Machine-learning estimates for real and hypothetical materials (not first-principles results):

[ML-r²SCAN] SiO₂/HfO₂ (amorphous, oxide dipole layer with Li/Ge = 75/25) (remark: a learned potential made the glass; this method failed a lab check; the HfO2 is largely crystalline): threshold voltage shift ΔV_th = -0.713 V
[ML-r²SCAN] SiO₂/HfO₂ (amorphous, oxide dipole layer with Ti/Bi = 75/25) (remark: a learned potential made the glass; this method failed a lab check; the HfO2 is largely crystalline): threshold voltage shift ΔV_th = -0.265 V
[ML-r²SCAN] amorphous SiO2/HfO2 with an oxide layer of 75% Mg and 25% Na (remark: a learned potential made the glass; this method failed a lab check; the HfO2 is largely crystalline): threshold voltage shift ΔV_th = -0.754 V
[ML-r²SCAN] SiO₂/HfO₂ (amorphous, oxide dipole layer with Be/Bi = 75/25) (remark: a learned potential made the glass; this method failed a lab check; the HfO2 is largely crystalline): threshold voltage shift ΔV_th = -0.178 V
[ML-r²SCAN] amorphous SiO2/HfO2 with an oxide layer of 75% Pm and 25% Rb (remark: a learned potential made the glass; this method failed a lab check; the HfO2 is largely crystalline): threshold voltage shift ΔV_th = -0.931 V
[ML-r²SCAN] SiO₂/HfO₂ (amorphous, oxide dipole layer with Ra/Lu = 75/25) (remark: a learned potential made the glass; this method failed a lab check; the HfO2 is largely crystalline): threshold voltage shift ΔV_th = -0.906 V
[ML-r²SCAN] amorphous SiO2/HfO2 with an oxide layer of 75% Dy and 25% Te (remark: a learned potential made the glass; this method failed a lab check; the HfO2 is largely crystalline): threshold voltage shift ΔV_th = -0.418 V
[ML-r²SCAN] SiO₂/HfO₂ (amorphous, oxide dipole layer with Nd/Ta = 75/25) (remark: a learned potential made the glass; this method failed a lab check; the HfO2 is largely crystalline): threshold voltage shift ΔV_th = -0.426 V
[ML-r²SCAN] SiO₂/HfO₂ (amorphous, oxide dipole layer with Ac/Pm = 50/50) (remark: a learned potential made the glass; this method failed a lab check; the HfO2 is largely crystalline): threshold voltage shift ΔV_th = -0.585 V
[ML-r²SCAN] SiO₂/HfO₂ (amorphous, oxide dipole layer with Eu/Ca = 75/25) (remark: a learned potential made the glass; this method failed a lab check; the HfO2 is largely crystalline): threshold voltage shift ΔV_th = -0.537 V
[ML-r²SCAN] amorphous SiO2/HfO2 with an oxide layer of B, at 10.9×10¹⁴ cations/cm² (remark: a learned potential made the glass; this method failed a lab check; the HfO2 is largely crystalline): threshold voltage shift ΔV_th = -0.140 V
[ML-r²SCAN] SiO₂/HfO₂ (amorphous, oxide dipole layer with Ga/P = 50/50) (remark: a learned potential made the glass; this method failed a lab check; the HfO2 is largely crystalline): threshold voltage shift ΔV_th = -0.155 V
[ML-r²SCAN] SiO₂/HfO₂ (amorphous, oxide dipole layer with Ac/Ca = 75/25) (remark: a learned potential made the glass; this method failed a lab check; the HfO2 is largely crystalline): threshold voltage shift ΔV_th = -0.688 V
[ML-r²SCAN] amorphous SiO2/HfO2 with an oxide layer of 75% Pr and 25% Dy (remark: a learned potential made the glass; this method failed a lab check; the HfO2 is largely crystalline): threshold voltage shift ΔV_th = -0.564 V
[ML-r²SCAN] SiO₂/HfO₂ (amorphous, oxide dipole layer with Pm/Ba = 75/25) (remark: a learned potential made the glass; this method failed a lab check; the HfO2 is largely crystalline): threshold voltage shift ΔV_th = -0.825 V
[ML-r²SCAN] SiO₂/HfO₂ (amorphous, oxide dipole layer with Gd/Li = 75/25) (remark: a learned potential made the glass; this method failed a lab check; the HfO2 is largely crystalline): threshold voltage shift ΔV_th = -0.616 V
[ML-r²SCAN] SiO₂/HfO₂ (amorphous, oxide dipole layer with Lu/Rb = 75/25) (remark: a learned potential made the glass; this method failed a lab check; the HfO2 is largely crystalline): threshold voltage shift ΔV_th = -0.685 V
[ML-r²SCAN] SiO₂/HfO₂ (amorphous, oxide dipole layer with Nb/W = 50/50) (remark: a learned potential made the glass; this method failed a lab check; the HfO2 is largely crystalline): threshold voltage shift ΔV_th = -0.215 V
[ML-r²SCAN] SiO₂/HfO₂ (amorphous, oxide dipole layer with Sn/Sr = 50/50) (remark: a learned potential made the glass; this method failed a lab check; the HfO2 is largely crystalline): threshold voltage shift ΔV_th = -0.634 V
[ML-r²SCAN] amorphous SiO2/HfO2 with an oxide layer of 75% Ce and 25% Sc (remark: a learned potential made the glass; this method failed a lab check; the HfO2 is largely crystalline): threshold voltage shift ΔV_th = -0.438 V
[ML-r²SCAN] SiO₂/HfO₂ (amorphous, oxide dipole layer with Nb/Ti = 75/25) (remark: a learned potential made the glass; this method failed a lab check; the HfO2 is largely crystalline): threshold voltage shift ΔV_th = -0.199 V
[ML-r²SCAN] SiO₂/HfO₂ (amorphous, oxide dipole layer with Rb/Zr = 50/50) (remark: a learned potential made the glass; this method failed a lab check; the HfO2 is largely crystalline): threshold voltage shift ΔV_th = -1.154 V
[ML-r²SCAN] amorphous SiO2/HfO2 with an oxide layer of 50% Nb and 50% Ga (remark: a learned potential made the glass; this method failed a lab check; the HfO2 is largely crystalline): threshold voltage shift ΔV_th = -0.001 V
[ML-r²SCAN] amorphous SiO2/HfO2 with an oxide layer of 50% La and 50% Tc (remark: a learned potential made the glass; this method failed a lab check; the HfO2 is largely crystalline): threshold voltage shift ΔV_th = -0.470 V
[ML-r²SCAN] SiO₂/HfO₂ (amorphous, oxide dipole layer with P/Ta = 75/25) (remark: a learned potential made the glass; this method failed a lab check; the HfO2 is largely crystalline): threshold voltage shift ΔV_th = -0.524 V
[ML-r²SCAN] SiO₂/HfO₂ (amorphous, oxide dipole layer with Sn/Yb = 50/50) (remark: a learned potential made the glass; this method failed a lab check; the HfO2 is largely crystalline): threshold voltage shift ΔV_th = -0.111 V
[ML-r²SCAN] SiO₂/HfO₂ (amorphous, oxide dipole layer with Ba/P = 50/50) (remark: a learned potential made the glass; this method failed a lab check; the HfO2 is largely crystalline): threshold voltage shift ΔV_th = -0.846 V
[ML-r²SCAN] SiO₂/HfO₂ (amorphous, oxide dipole layer with B/Dy = 50/50) (remark: a learned potential made the glass; this method failed a lab check; the HfO2 is largely crystalline): threshold voltage shift ΔV_th = -0.260 V
[ML-r²SCAN] SiO₂/HfO₂ (amorphous, oxide dipole layer with Ho/In = 50/50) (remark: a learned potential made the glass; this method failed a lab check; the HfO2 is largely crystalline): threshold voltage shift ΔV_th = -0.225 V
[ML-r²SCAN] amorphous SiO₂/HfO₂ stack with a layer of cerium oxide (remark: a learned potential made the glass; this method failed a lab check; the HfO2 is largely crystalline): threshold voltage shift ΔV_th = -0.486 V
[ML-r²SCAN] amorphous SiO2/HfO2 with an oxide layer of 75% Na and 25% Nb (remark: a learned potential made the glass; this method failed a lab check; the HfO2 is largely crystalline): threshold voltage shift ΔV_th = -1.374 V
[ML-r²SCAN] SiO₂/HfO₂ (amorphous, oxide dipole layer with Sc/Ce = 75/25) (remark: a learned potential made the glass; this method failed a lab check; the HfO2 is largely crystalline): threshold voltage shift ΔV_th = -0.304 V